Surrogate-model predictions

{"formula": "HfO2", "sg": "P21/c", "case": "migration of interstitial P, monoclinic, charge +3", "xc": "surrogate r2SCAN", "migration barrier [eV]": 2.63}
{"formula": "4H-SiC", "case": "nearest-neighbour configuration of the Mg-on-C substitution and interstitial Co", "xc": "surrogate HSE06", "remark": "shallow levels aren't counted", "0/-1 level relative to the VBM [eV]": 1.98}